Rough figures, taken from calculations and perturbed at random

compound	space group	system	method	remark	result
ferroelectric orthorhombic HfO2	-	nearest-neighbor pair of a hydrogen interstitial and carbon substituting for oxygen	approximate HSE06	the host may rearrange around C_O–H_i(+7); C_O–H_i(+7) may not be converged; the host may rearrange around C_O(+6); C_O(+6) may not be converged	pair binding energy (C_O(+6) + H_i(+1) → C_O–H_i(+7)) -1.63 eV
4H-SiC	P63mc	Mg on Si's site next to a vacancy of Si	approximate HSE06	Mg_Si–v_Si(-1) can rearrange into a lower defect; the host may rearrange around Mg_Si–v_Si(-1); Mg_Si–v_Si can rearrange into a lower defect; v_Si can rearrange into a lower defect	binding energy (positive if they attract) (Mg_Si(-1) + v_Si(0) → Mg_Si–v_Si(-1)) 0.07 eV